Estimates from a network trained on simulations for materials that may not exist

Formula; Space group; System; Functional; Result
V2O2(OH)3; Cm; (001) slab; ML-DFT (r2SCAN); ionization energy 3.19 eV
CaAl2Si6O16; P1; neutral O vacancy, O-rich; ML-DFT (r2SCAN); ΔEf 5.43 eV